Estimates, from a fitted model

# ML-estimated static dielectric constant; ML-estimated thermal conductivity [W/(m K)]; ML-estimated band-gap energy [eV]
Sm6Fe3Re2Sb3O28 is 21 1.94 1.98
AgTa0.34Nb0.66O3 is 360 1.61 2.76
IrWO4 is 17 8.2 1.19
O6SiTaY is 18 3.59 4.75
SmLuO3 is 23 2.30 5.45
YbZrTaO6 is 23 3.59 4.09
NdSbO4 is 15 4.78 3.99
K6Sc2Se3O12 is 9 1.47 5.05
SmTiMn2Sb3O13 is 19 2.18 2.46
La3Ti2O8Cl is 38 1.93 3.59
CaW0.96Mo0.04O4 is 11 3.22 4.65
Zn0.97Bi0.03O (P63mc) is 9 18.2 3.08
Hg0.949Ba2Cu0.94Zn0.06O4.02 is 13 1.99 1.59
NiO0.52S0.48 (P63mc, hexagonal) is 13 10.0 1.23
CaSiGeO4 is 10 2.62 4.56
Sr5I2O4 is 11 1.90 4.58